Machine-learning estimates for real and hypothetical materials:

ML-r²SCAN predicts that a-Al-Sr-Zr-O (cation ratio Al:Sr:Zr = 78:15:7) (remark: a learned potential made the glass) has a static relative permittivity of 9.9.

ML-r²SCAN predicts that NaSnSb2 (space group I-42d) has a ΔE_f of -0.12 eV atom⁻¹.

ML-HSE predicts that a (101)-oriented surface of Ho(MoO3)N (space group Pnma, no. 62) (from the bulk band edges) (remark: 4f levels left out) has a valence band maximum below the vacuum level of 7.22 eV.

ML-HSE06 + spin-orbit coupling predicts that the junction between In0.125Al0.875As0.125Sb0.875 and GaAsSb (Sb content 93.75%), strained to InP (001) (remark: this method failed a lab check) has a valence-band edge of the first layer above that of the second layer of -0.40 eV.

ML-r²SCAN with HSE06's shift gives amorphous Zr55Hf41Ta4 oxide (remark: a learned potential made the glass; this method failed a lab check) an estimated Tauc band gap of 5.08 eV.

ML-HSE06 + spin-orbit coupling gives the junction between SiGe (Ge content 18.75%) and AlGaAs (Al content 43.75%), strained to GaAs (110) (remark: this method failed a lab check) a valence-band edge of the first layer above that of the second layer of 0.30 eV.

ML-r²SCAN predicts that PrH3 (space group P-3c1, no. 165) has a hole effective mass of 0.294 m_0.

ML-r²SCAN+rVV10 predicts that a (010)-oriented surface of MgSnAsP (space group Cc, no. 9) has a γ_surf of 0.83 J m⁻².

ML-r²SCAN gives Ti21Mn3NbIn7 (space group Pmmn, no. 59) a bulk modulus B of 108 GPa.

ML-r²SCAN gives Sc2CoGaC (space group P4/mmm, no. 123) a plasma frequency ω_p of 3.22 eV.

ML-DD-r²SCANH with spin-orbit coupling gives Ca3O2(SO4) (space group P-421c, no. 114) an estimated energy gap of 7.37 eV.

ML-r²SCAN predicts that FrH2AsO4 (space group Fdd2, no. 43) has a hole effective mass of 12.8 m_0.

ML-r²SCAN gives Ba8Sn7Ru8PbO40 (space group P-1) a hole effective mass of 8.1 m_0.

ML-r²SCAN+rVV10 with HSE06 band edges predicts that monolayer MoS2 on Ti(10-11) (remark: this method failed a lab check) has a Schottky barrier Φ_n of 1.01 eV.

an ML model of a dielectric-dependent hybrid + spin-orbit coupling predicts that the junction between β-(Al0.625Ga0.375)2O3 and β-Al1.25In0.25Ga0.5O3, strained to β-Ga2O3 (001) (remark: this method failed a lab check) has a valence-band edge of the first layer above that of the second layer of 0.02 eV.

ML-r²SCAN+rVV10 predicts that a (011)-oriented surface of CdF2·2H2O (space group C2221, no. 20) has a γ_surf of 0.49 J m⁻².